All results below come from a machine-learned surrogate that estimates what the named method would give; none is a calculation or measurement. Some random noise has been added.

The predicted pair binding energy (energy of the isolated neutral defects minus that of the neutral pair) for an adsorbed W atom immediately neighbouring the W monovacancy in WSe₂ monolayer, using surrogate DFT-HSE06, is 5.7 eV.
With surrogate DFT-r2SCAN, the relaxed separation work for the Rh(111)-on-ZrSiO₄(100) (zircon type) interface carrying an amount of S equivalent to 1/4 ML (remark: not checked against measurements) is 0.2 J m-2.
For the segregation energy for an interface between Zr₂Si and SiGe(110) containing interstitial Hf (remark: an idealized interface), the surrogate DFT-r2SCAN value is -2.4 eV.
System: a pair made of oxygen replacing silicon and zinc in an interstitial position (O_Si–Zn_i) in zinc-blende Si0.5Ge0.5 (F-43m, cubic, an ordered alloy); functional: surrogate DFT-HSE06; binding energy (positive if they attract) (between neutral defects): about 2.8 eV.
Surrogate DFT-HSE06 puts the pairing energy (> 0 is attractive) for neutral defects for the complex formed by silicon-site selenium and germanium-site tantalum in zinc-blende SiGe (ordered alloy) at about 1.38 eV.
Going by surrogate DFT-r2SCAN, the minimum segregation energy (interface minus semiconductor interior, at the most favourable site) for P at a site normally held by Ge in the interfacial region of GdSi₂/Ge(111) (remark: an idealized interface) should be -1.32 eV.
Question: For an interface between ScSn₂ and Si(110) containing Nb at an interstitial site (remark: an idealized interface), what is the best-site segregation energy (interface minus semiconductor interior) in surrogate DFT-r2SCAN? Answer: -1.5 eV.
Within surrogate DFT-HSE06, the binding energy of the complex (neutral defects, positive = bound) for the Pd_In–Zrᵢ center in InP comes to about 1.79 eV.
The table lists the surrogate DFT-HSE06 pair binding energy (positive if bound) for neutral pair from neutral constituents for the Mn interstitial neighboring As replacing O in ordered Hf₀.₅Zr₀.₅O₂ (#7, ordered alloy) as 3.0 eV.
The predicted relaxed work of separation for Ni(111) deposited over 7.9 atoms/nm² of Cl on MgGa₂O₄(001) (spinel type) (remark: this method failed a lab check: a work of adhesion's change between two substrates), using surrogate r2SCAN+rVV10, is about 0.6 J m-2.
The surrogate r2SCAN+rVV10 work of adhesion (energy per area to part the interface into relaxed surfaces, leaving the impurity where the energy is lower) for the Cu(001)/ZrO₂(1̄11) (baddeleyite structure) interface with H at an areal density of 5.6 nm^-2 (remark: this method failed a lab check: a work of adhesion's change between two substrates) is 0.9 J m-2.
Property: binding energy of the complex (neutral pair from neutral constituents, energy cost of separating the pair); system: the Tiᵢ–V_As complex in cubic boron arsenide (F4̄3m); surrogate DFT-HSE06 value: 4.2 eV.
Entry for N on a host lattice site sitting between the ScGa₃ (relaxed from COD 1523115) film and the Si(110) surface (remark: an idealized interface): surrogate DFT-r2SCAN segregation energy per atom (most stable interface position minus a position inside the semiconductor) = about -2.36 eV.
The surrogate DFT-HSE06 result for the binding energy of the complex for neutral pair from neutral constituents (positive = bound) of vanadium on Al's site next to vanadium on Al's site in theta-Al2O3 (C2/m) is 1.8 eV.
This section concerns an interface holding a sheet density of 1.2e15 Cl atoms per cm² between Al(111) and HfC(110) (rock salt type) (remark: not checked against measurements), whose interfacial work of separation in surrogate DFT-r2SCAN is 1.1 J m-2.
